According to ML-DFT-r2SCAN, AlPbP3 in Pnma has a static dielectric constant of 22.4. According to ML-r²SCAN+U and HSE06, RbCrMo2O8 in Pmn2_1 has a static dielectric constant of 7.7. At the ML-DFT-r2SCAN level, Na8Hf3SiF24 in Pbcn shows a static dielectric constant of 6.8. At the ML-r²SCANh level, Pb4Zr3HfO12 in Pm shows a static dielectric constant of 64.6. At the ML-DFT-r2SCAN level, huntite-type LuAl3(BO3)4 shows a static dielectric constant of 10.1. At the ML-DFT-r2SCAN level, BeZnS2 in P312 shows a static dielectric constant of 8.4. At the ML-r²SCAN and HSE06 level, Mo6WO12 in R-3 shows a static dielectric constant of 14.5. At the ML-r²SCAN and HSE06 level, ScCl3 in P6_3/m shows a static dielectric constant of 6.21. At the ML-DFT-r2SCAN level, LiSr2Mg2ScN4 in P2_1/c shows a static dielectric constant of 17.4. At the ML-DFT-r2SCAN level, Sr7CaSn2O12 in P-1 shows a static dielectric constant of 14.6. At the ML-r²SCAN+U+rVV10 and PBEsol+U level, Ni3Ir3I5Cl10 in P63 shows a static dielectric constant of 6.6. At the ML-DFT-r2SCAN level, SrSO4 in P2_1/c shows a static dielectric constant of 8.1. According to ML-r²SCAN+U, with HSE06's ε∞, SrScFeSnO6 in P21 has a static dielectric constant of 19.0. According to ML-DFT-r2SCAN, Y2CF2 in P-3m1 has a static dielectric constant of 27.8. According to ML-DFT-r2SCAN, C14H18N2OS in P-1 has a static dielectric constant of 3.94. According to ML-r²SCAN+U and HSE06, La3TmMoW3O16 in P-1 has a static dielectric constant of 21.7.